CeRh (P63/mmc)
functional: ML-DFT (r2SCAN)
estimated band-gap energy: 0.00 eV

Mg4ZrTiAg15Ir5 (R3m)
functional: ML-DFT (r2SCAN)
estimated band-gap energy: 0.00 eV

Ba5Ni4Ge3B3Ir8 (No. 9)
functional: ML-DFT (r2SCAN)
estimated band-gap energy: 0.00 eV

Al4Te3 (No. 115)
functional: ML-DFT (r2SCAN)
estimated band-gap energy: 0.00 eV